Estimates, from a fitted model

The ML-estimated linear thermal expansion coefficient of La6Sn5 is roughly 10.0 10⁻⁶/K.
The ML-estimated shear modulus of CeTlGeSe4 is roughly 12 gigapascals.
The ML-estimated fundamental gap of As$_{10}$Cd$_4$Si$_2$Sn$_3$Zn is roughly 1.0 eV.
The ML-estimated melting point T_m of LuBr3 is roughly 1212 K.
The ML-estimated thermal conductivity of Ag$_2$MgS$_4$Si is roughly 0.52 W/(m K).
The ML-estimated enthalpy of formation of Y0.55Ga0.45N is roughly -1.26 eV/atom.
The ML-estimated fundamental gap of CsHgAs$_{0.2}$P$_{0.8}$Se$_3$ (P2$_1$/c) is roughly 1.9 eV.
The ML-estimated fundamental gap of GeKTe$_4$Y is roughly 1.4 eV.
The ML-estimated bulk modulus of As$_2$O$_7$Si is roughly 79 GPa.
The ML-estimated fundamental gap of K$_{0.7}$Rb$_{0.3}$SrCO$_3$F is roughly 6.5 eV.
The ML-estimated bulk modulus of Mg$_2$FeReO$_6$ (magnesium iron rhenium oxide) is roughly 182 GPa.
The ML-estimated bulk modulus of KBr$_3$ (potassium bromide) is roughly 7.9 GPa.
The ML-estimated fundamental gap of CrFeMo6H38O40 is roughly 3.1 eV.
The ML-estimated fundamental gap of GaIS$_{0.75}$Se$_{0.25}$ is roughly 4.0 eV.
The ML-estimated average atomic volume of SrNaInO$_3$ (strontium sodium indium oxide) is roughly 13.34 Å³.
The ML-estimated fundamental gap of BaYb$_2$S$_4$ (barium ytterbium sulfide) is roughly 2.2 eV.